Estimated by a model fitted to DFT

ML-estimated r2SCAN+rVV10 predicts that NbSe2(0001) [P63/mmc] with a Ho(10-10) [P63/mmc] overlayer has an interface separation energy of 2.72 J/m2.
ML-estimated r2SCAN+rVV10 predicts that SiC2N4(111) [Pn-3m] with a VIr3(111) [Pm-3m] overlayer (remark: this method failed a lab check: work of separation) has an interface separation energy of 1.59 J/m2.
ML-estimated r2SCAN+rVV10 predicts that SnO2(100) [P42/mnm] with a CaO2(001) [I4/mmm] overlayer has an interface separation energy of 0.72 J/m2.
ML-estimated r2SCAN+rVV10 predicts that Al2O3(01-12) [R-3c] with a V2AlC(0001) [P63/mmc] overlayer (remark: this method failed a lab check: work of separation) has an interface separation energy of 2.36 J/m2.